Approximate values from a learned model for possibly hypothetical materials.

[ML-r2SCAN+rVV10 with HSE06 band edges] Pt3Sn(111)/olivine-type BeAl2O4(101): n-type SBH = 5.13 eV
[ML-r2SCAN+rVV10 with HSE06 band edges] Sb(0001)/scheelite-type CaMoO4(112): n-type SBH = 0.79 eV
[ML-r2SCAN+rVV10 with HSE06 band edges] Rh(111)/SiC(11−20) (4H type): n-type SBH = 1.76 eV
[ML-r2SCAN+rVV10 with HSE06 band edges] Fe(110)/HfO2(101) (tetragonal zirconia type): n-type SBH = 2.25 eV
[ML-r2SCAN+rVV10 with HSE06 band edges] Sb(0001)/orthorhombic perovskite-type LaGaO3(100): n-type SBH = 2.23 eV
[ML-r2SCAN+rVV10 with HSE06 band edges] Cu(001)/baryte-type BaSO4(100): n-type SBH = 3.10 eV
[ML-r2SCAN+rVV10 with HSE06 band edges] Ag(111)/orthorhombic perovskite-type NaTaO3(001): n-type SBH = 0.27 eV
[ML-r2SCAN+rVV10 with HSE06 band edges] Cd(0001)/orthorhombic perovskite-type NaTaO3(001): n-type SBH = 0.11 eV
[ML-r2SCAN+rVV10 with HSE06 band edges] Pd(001)/rock salt-type LiCl(110): n-type SBH = 4.14 eV
[ML-r2SCAN+rVV10 with HSE06 band edges] V(110) on ZrSiO4(101) (zircon structure): n-type SBH = 1.88 eV
[ML-r2SCAN+rVV10 with HSE06 band edges] Au(111)/La-terminated X1 oxyorthosilicate-type La2SiO5(010): n-type SBH = 3.36 eV
[ML-r2SCAN+rVV10 with HSE06 band edges] Co(0001)/rock salt-type KCl(001): n-type SBH = 2.78 eV
[ML-r2SCAN+rVV10 with HSE06 band edges] Bi(0001)/rhombohedral perovskite-type LaAlO3(11−20): n-type SBH = 1.85 eV
[ML-r2SCAN+rVV10 with HSE06 band edges] CuPd(110) on PbWO4(001) (scheelite structure): n-type SBH = 1.71 eV
[ML-r2SCAN+rVV10 with HSE06 band edges] Pt(001) on SiO2(101) (α-cristobalite structure): n-type SBH = 4.62 eV
[ML-r2SCAN+rVV10 with HSE06 band edges] Ir(001)/monazite-type LaPO4(001): n-type SBH = 3.94 eV